Surrogate-model predictions

According to ML-predicted DFT-HSE06, hafnium-site beryllium paired with a hafnium vacancy defect (Be<sub>Hf</sub>–Vac<sub>Hf</sub>) in monoclinic HfO<sub>2</sub> (#14) has a pairing energy for Be<sub>Hf</sub>′′ + Vac<sub>Hf</sub>′′′ → (Be<sub>Hf</sub>–Vac<sub>Hf</sub>)′′′′′ (isolated defects minus complex) of 0.03 eV.